# ML estimates for materials that may not exist (not simulated directly)

Calculations on Ga4 In2 O9 [P-3c1] with ML-DFT (r2SCAN) yield an AU of 0.282.
Calculations on Y4Ir3Au [Pmm2] with ML-DFT (r2SCAN) yield an AU of 0.84.